* face-centered tetragonal In, dilute Rh dopant: ML-r²SCAN heat of solution with respect to the pure elemental solute -0.1 eV
* interface of In₀.₂₅Ga₀.₇₅As₀.₁₈₇₅Sb₀.₈₁₂₅ with InPSb (Sb content 43.75%) grown on In₀.₃₁₂₅Ga₀.₆₈₇₅Sb(001): ML-HSE06 + spin-orbit coupling (remark: this method failed a lab check) valence band step from InP₀.₅₆₂₅Sb₀.₄₃₇₅ to In₀.₂₅Ga₀.₇₅As₀.₁₈₇₅Sb₀.₈₁₂₅ 0.4 eV
* Cs3BiCd2O6 (R-3), Cs and Cd on each other's sites, charge: 0: ML-r²SCAN formation energy of a pair of neighbouring anti-site defects 2.3 eV
* Be₄SiC₃ (No. 115), P incorporated on the C sublattice: ML-HSE (remark: further charges may be stable) donor level (1+/0) above Ev 1.7 eV
* TiCuSn (No. 120): ML-r²SCAN shear modulus G 53 GPa
* Y₄NiAl₁₂ (No. 229): ML-r²SCAN shear modulus G 70 GPa
* CaMnO₂ (No. 166), (101̄4) slab: ML-r2SCAN+U VBM depth below vacuum 3.5 eV
* interface between NbRh and InGaP₂(110): ML-r2SCAN with HSE06 band edges (remark: this method failed a lab check) barrier height ΦBn 0.8 eV